## SrAu5Se4 in Immm, No. 71
ML-r2SCAN meta-GGA results
R(550 nm): 31.2 %

## MnCu4Au in F-43m, No. 216
ML-r2SCAN meta-GGA results
R(550 nm): 59.7 %

## BaLa5In3 in P63/mcm
ML-r2SCAN meta-GGA results
R(550 nm): 58.2 %

## Sr2IrAuSc6 in Fm-3m
ML-r2SCAN meta-GGA results
R(550 nm): 49.3 %